{"formula": "Ac₂SbH₃", "sg": "C2/m", "xc": "ML-r²SCAN", "estimated band-gap energy [eV]": 1.18}
{"formula": "InAl3Te4", "sg": "Cc", "xc": "ML-HSE", "estimated band-gap energy [eV]": 1.79}
{"formula": "KCl(100) (Fm3̄m) on SrBi₂O₄(100) (C2/m), fit 2", "xc": "ML-r2SCAN+rVV10", "remark": "this method failed a lab check", "work of separation W_sep [J/m²]": 0.21}
{"formula": "CuTe contact to ZnTe(001)", "xc": "ML-r2SCAN with HSE06 band edges", "remark": "this method failed a lab check", "electron barrier height [eV]": 1.58}
{"formula": "Ba₃PdSn₃", "sg": "C2/m", "case": "(001)-oriented surface", "xc": "ML-r²SCAN", "surface energy σ [J/m²]": 0.44}
{"formula": "Re(0001) bonded to Ta₂Si(101)", "xc": "ML-r2SCAN+rVV10", "remark": "this method failed a lab check", "work of separation W_sep [J/m²]": 5.00}
{"formula": "Fe3NiP2", "sg": "Pmc21", "case": "(010) surface", "xc": "ML-r²SCAN", "HCOO adsorption energy (r2SCAN) [eV]": -2.04}
{"formula": "Rh₂PtGe₃", "sg": "Pnma", "xc": "ML-r²SCAN", "ω_p [eV]": 3.45}
{"formula": "Ba₂PtSb", "sg": "Fm3̄m", "xc": "ML-r2SCAN and r2SCAN+rVV10", "high-frequency relative permittivity": 14.6}
{"formula": "Pnnm RuSb2(110) on Im-3m V(110), fit 2", "xc": "ML-r2SCAN+rVV10", "remark": "this method failed a lab check", "work of separation W_sep [J/m²]": 3.06}
{"formula": "GdBi₃I₃BrO₄", "sg": "P312", "case": "for T = 300 K", "xc": "ML-r²SCAN", "isotopically pure κ_ph [W/(m·K)]": 1.91}
{"formula": "AgPtSe₂", "sg": "P2₁/m", "xc": "ML-r2SCAN+rVV10", "shear modulus μ [GPa]": 19.1}
{"formula": "a-Ge₀.₁₉Te₀.₃₆Se₀.₄₅", "xc": "ML-r2SCAN with HSE06's shift", "remark": "a learned potential made the glass; this method failed a lab check", "estimated band gap energy by the Tauc method [eV]": 1.04}
{"formula": "Pd(001) bonded to ZrO2-terminated BaZrO₃(001)", "xc": "ML-r2SCAN+rVV10 with HSE06 band edges", "electron barrier height [eV]": 2.29}
{"formula": "W₃O₆(BO₃)₂", "sg": "P3̄", "case": "N at the O position (N_O)", "xc": "ML-r2SCAN with HSE06 band edges", "remark": "further charges may be stable", "acceptor ionization energy (0/-) [eV]": 1.74}
{"formula": "SrNbMoO₆", "sg": "P1", "xc": "ML-r2SCAN+U", "remark": "without LO-TO splitting", "highest optical phonon frequency at Γ [cm⁻¹]": 836}
{"formula": "Sr₃IrGa₁₀O₂₀", "sg": "C2/m", "case": "Ga–Ir antisite pair, charge: 0", "xc": "ML-r²SCAN", "formation energy of a close antisite pair [eV]": 0.37}
{"formula": "MoPt₂Si₃ contact to ZnS(110)", "xc": "ML-r²SCAN", "specific interface energy γ_i [J/m²]": 1.21}
{"formula": "Sr0.5Pb0.5Ti0.75Ge0.25O3/NaSbO3 on BaSnO3(001)", "xc": "an ML model of a dielectric-dependent hybrid + spin-orbit coupling", "remark": "this method failed a lab check", "conduction band offset (NaSbO₃ relative to Sr₀.₅Pb₀.₅Ti₀.₇₅Ge₀.₂₅O₃) [eV]": -1.47}
{"formula": "VNiRh2", "sg": "P4/mmm", "case": "(111) surface", "xc": "an ML model of the study of adsorption in HSE06 (starting from r2SCAN's structures)", "HSE06 adsorption energy of H [eV]": -0.90}
{"formula": "La12Al3Pt2Au", "sg": "Cmcm", "case": "(001) surface", "xc": "ML-r²SCAN", "electron work function [eV]": 2.75}
{"formula": "AlIn/a-Al₂O₃, interfacial oxygen 2 nm⁻²", "xc": "ML-r²SCAN", "remark": "a learned potential made the glass; this method failed a lab check", "effective work function of the metal on the dielectric [eV]": 3.83}
{"formula": "largely disordered LuV/a-ZrO₂, interfacial oxygen 2 nm⁻²", "xc": "ML-r²SCAN", "remark": "a learned potential made the glass", "work of separation W_sep without relaxation [J/m²]": 4.83}
{"formula": "CdS₀.₅₆₂₅Se₀.₄₃₇₅/In₀.₇₅Ga₀.₂₅As heterojunction, pseudomorphic on InP(001)", "xc": "ML-HSE06 + spin-orbit coupling", "remark": "this method failed a lab check", "conduction band offset (In₀.₇₅Ga₀.₂₅As relative to CdS₀.₅₆₂₅Se₀.₄₃₇₅) [eV]": -0.16}
{"formula": "a-Al₀.₀₉Te₀.₁₆Se₀.₇₅", "xc": "ML-r2SCAN with HSE06's shift", "remark": "a learned potential made the glass; this method failed a lab check", "estimated band gap energy by the Tauc method [eV]": 1.05}
{"formula": "TaRh₃ contact to 6H-SiC(0001)", "xc": "ML-r²SCAN", "specific interface energy γ_i [J/m²]": 0.93}
{"formula": "LaCu2 on AlGaAs2(110)", "xc": "ML-r2SCAN with HSE06 band edges", "remark": "this method failed a lab check", "electron barrier height [eV]": 0.78}
{"formula": "NbN contact to Si(111), with Ge segregated at the interface", "xc": "ML-r2SCAN with HSE06 band edges", "remark": "this method failed a lab check", "electron barrier height [eV]": 0.51}
{"formula": "Zr₂Ni contact to AlGaAs₂(110)", "xc": "ML-r²SCAN", "specific interface energy γ_i [J/m²]": -0.21}
{"formula": "cadmium orthosilicate", "sg": "I4̄2d", "case": "antisite Si on the Cd sublattice (Si_Cd)", "xc": "ML-r2SCAN with HSE06 band edges", "remark": "further charges may be stable", "trap level E_t − E_v (+/0) [eV]": 3.44}
{"formula": "1L-Bi₂Se₃/CoSi₂(111) interface", "xc": "ML-r2SCAN+rVV10", "ideal work of separation (unrelaxed) [J/m²]": 0.40}
{"formula": "BaGe₆O₁₃", "sg": "P1̄", "case": "(100)-oriented surface", "xc": "ML-r²SCAN", "surface energy σ [J/m²]": 0.93}